Estimated by a model fitted to DFT

Pn-3m SiC2N4(111) on P63/mmc WS2(0001) by ML-r2SCAN+rVV10 -> interfacial work of separation 0.4 J/m^2
film of Cu15Si4(100) (I-43d) on ScNi2(100) (Fd-3m) by ML-r2SCAN+rVV10 -> interfacial work of separation 3.7 J/m^2
I4/mmm In(110) on Fm-3m Rb2O(110) by ML-r2SCAN+rVV10 (remark: this method failed a lab check: work of separation) -> interfacial work of separation 1 J/m^2
film of TiS3(001) (P2_1/m) on Ca4Bi2O(001) (I4/mmm) by ML-r2SCAN+rVV10 -> interfacial work of separation 0.6 J/m^2